Estimates, from a fitted model

# ML-estimated energy gap [electronvolts]; ML-estimated bulk modulus [GPa]
Cs1.84Ta0.16PdSe8: 1.38 15
tetragonal PbCeSO (P4/nmm, tetragonal): 0.98 66
cubic Ge0.98Si0.02Te (Fm-3m, cubic): 0.51 42
InKTe3O8: 3.97 33
CuIn0.9Zn0.1Se2: 1.07 57
V1.9Sr0.1O5: 2.18 65
As3P3Ir: 0.61 120
ZnCsAsS3: 2.71 18
MnTbKS4: 1.22 37
CoAsS4Tl3: 1.53 26
PrSO3: 5.13 90
Cd0.1Zn0.9S: 3.39 75
Rb0.94Cs0.06Ga3Se5: 2.62 23
Ca0.2Cu0.8O2: 1.33 69
BAs0.96Sb0.04: 1.73 140
PdN2O6: 2.23 22
RhTbS3: 1.09 110
KMgBr2.97Cl0.03: 6.24 21
NaCl0.99Br0.01O3 (P213): 7.59 27
PdRb2Se10: 1.47 17
PbSnGa2Se6: 1.69 31
Li4Mo0.5W0.5O5: 3.53 90
Zn0.79Be0.21S: 4.03 80
RuSi0.4Ge0.6: 0.20 190
CdScCsSe3: 2.14 27
PtBr2: 1.87 19
CuBaSbTe3: 0.83 29
TeI2: 1.48 13
Sr2SbN3: 1.82 80
hexagonal BaRb6Se4 (P63mc, hexagonal): 2.83 18
MgAs: 1.08 54
Mg6Sb2CuGe3O18: 3.75 130